# Properties predicted by machine learning for real and hypothetical materials

At the ML-r2SCAN+rVV10 with HSE06 band edges level, In(001) deposited on AlInAs2(100) [zincblende (110)] (remark: this method failed a lab check) shows a Schottky barrier height for electrons of 0.70 eV.
According to ML-GGA-PBEsol, ScBiAl (P63/mmc) has a rigidity modulus of 28.7 GPa.
At the ML-r2SCAN+rVV10 level, P63/mmc Tb(10-11) on I4/mcm W5Si3(110) (remark: this method failed a lab check) shows a work of separation of 3.54 J m-2.
According to ML-r²SCAN, the a-SiO2/a-HfO2 interface with Sr–Pb oxide interlayer (cation ratio 75:25) (remark: a learned potential made the glass; this method failed a lab check; the HfO2 is largely crystalline) has a ΔVt of -1.155 V.
According to ML-HSE, the (100) face of Ba2Cu2ThS5 (C2/m) (from the bulk band edges) has a valence band maximum below the vacuum level of 4.81 eV.
According to ML-r²SCAN, the (0001) face of Zr8MnRu3O2 (R-3m) has a specific surface energy of 1.87 J m-2.
According to ML-r²SCAN, Fe8Cu5Rh12 (P1) has an estimated energy gap of 0.00 eV.
According to ML-HSE06 + SOC, the Al0.75Ga0.25As0.25Sb0.75/MgSSe (81.25% Se) heterojunction, pseudomorphic on GaSb(110) (remark: this method failed a lab check) has a conduction band offset (MgS0.1875Se0.8125 relative to Al0.75Ga0.25As0.25Sb0.75) of -0.36 eV.